{"formula": "hexagonal Zr2SiBi3", "sg": "P-6, No. 174", "xc": "ML-DFT-r2SCAN", "predicted band gap [eV]": 0.00}
{"formula": "Mn2RhIr3", "sg": "Cmcm", "xc": "ML-DFT-r2SCAN", "predicted band gap [eV]": 0.00}
{"formula": "Na4AgI5", "sg": "I4/m", "xc": "ML-r²SCAN+rVV10", "predicted band gap [eV]": 3.18}
{"formula": "CuYS2", "sg": "R-3m", "xc": "ML-DFT-r2SCAN", "predicted band gap [eV]": 1.94}